Estimates, from a fitted model

For each compound: ML-estimated thermal conductivity κ [W/(m K)]; ML-estimated formation energy [eV per atom]; ML-estimated compression modulus [GPa]; ML-estimated Debye temperature [K]; ML-estimated highest zone-centre phonon frequency [cm⁻¹]
MgCsF<sub>3</sub>: 2.3 -3.56 44.4 320 460
Ni<sub>12</sub>Zr<sub>2</sub>As<sub>7</sub> (P-6): 2.2 -0.54 168 350 307
CrSe3: 2.5 -0.49 39.7 230 296
CoCeSb: 2.3 -0.80 74 250 229
YNiP: 15 -1.28 117 390 317
BaSrBiS3F: 0.78 -2.03 42.8 230 346
Mg2Ge0.79C0.21: 4.3 -0.29 60 520 334
Al<sub>2</sub>Ca<sub>5</sub>Si<sub>6</sub>: 7.9 -0.47 63 440 446
Br2Cu3O8PbV2 (Ibam): 1.6 -1.51 54 270 905
CsLiI2: 0.57 -1.61 13.5 130 196
Ba<sub>0.9</sub>Sr<sub>0.1</sub>CuBi (P6<sub>3</sub>/mmc): 1.7 -0.61 44.0 200 165
Cs<sub>0.75</sub>Tl<sub>0.25</sub>RbTe: 0.45 -1.09 12.3 100 114
Zr<sub>3</sub>N<sub>3.76</sub>O<sub>0.24</sub>: 5.5 -1.89 216 570 702
AsF<sub>2</sub>: 1.8 -1.85 15.8 200 620
Cu<sub>3</sub>NbS<sub>3.73</sub>Se<sub>0.27</sub>: 3.3 -0.71 44.0 290 434
Ba<sub>0.25</sub>Ca<sub>0.75</sub>H<sub>2</sub>O<sub>2</sub> (P-3m1): 6.8 -2.03 31.7 360 4023
TlAg0.95Cu0.05Se: 0.23 -0.25 38.5 130 175
Sr<sub>2.958</sub>Fe<sub>0.042</sub>Al<sub>2</sub>Ge<sub>3</sub>O<sub>12</sub>H<sub>0.28</sub>: 2.9 -2.82 111 480 1060
Sm<sub>0.94</sub>La<sub>0.06</sub>CoO<sub>2.982</sub>: 3.7 -2.61 182 480 674
Hf<sub>2</sub>Sm<sub>2</sub>O<sub>7</sub>: 2.0 -3.84 175 460 768
KYbMo<sub>2</sub>S<sub>8</sub>: 1.6 -0.99 26.0 200 505
AgLaCs<sub>2</sub>Br<sub>6</sub>: 0.33 -1.91 19.5 130 183
Ti2MnO5 (Cmcm): 3.9 -3.00 162 580 752
Mn<sub>9</sub>As<sub>4</sub>S<sub>15</sub>: 2.1 -0.69 45.7 280 382
Ni<sub>2</sub>CeP<sub>2</sub>: 10 -1.05 110 380 376
Cd0.34Mg0.66Se (F-43m): 3.0 -1.20 52 220 294
Pb<sub>2</sub>NaCl<sub>5</sub>: 0.52 -1.44 22.8 160 220
TlVH2O4 (P-1): 1.2 -1.57 28.1 220 2297
SrLi<sub>2</sub>O<sub>2</sub>: 6.4 -2.45 80 550 513
MgNd2SnO6: 3.6 -3.15 154 470 674
As7Dy2Pd12: 7.0 -0.68 136 230 249
ErNaTe: 4.6 -1.04 37.5 200 177